Estimated by a model fitted to DFT

compound; system; method; binding energy (positive if they attract) (Ge_Zr(0) + In_Zr(-1) → Ge_Zr–In_Zr(-1)) [eV]
monoclinic ZrO2; Ge substituting for Zr adjacent to In substituting for Zr (Ge_Zr–In_Zr); ML-HSE; 0.2